formula & space group & functional & remark & result \\
\hline
AgAsTeO6 & P-31c & ML-DFT-r2SCAN & - & incompressibility 90 GPa \\
LiSrTeCl & R-3m & ML-r2SCAN+rVV10 & - & formation enthalpy -2.0 eV per atom \\
R$\bar{3}$m NaHoS$_2$(10$\bar{1}$4)/Fddd Ag$_2$SeO$_4$(001) heterojunction & - & ML-r2SCAN+rVV10 with HSE06 band edges & 4f levels left out & valence band discontinuity ΔE$_v$ (positive if higher in NaHoS$_2$) 0.8 eV \\
monoclinic Cs$_2$Cr$_2$TiS$_6$ & C2/m, monoclinic & ML-DFT-r2SCAN & - & hole effective mass m$_h$* 1.5 m_e \\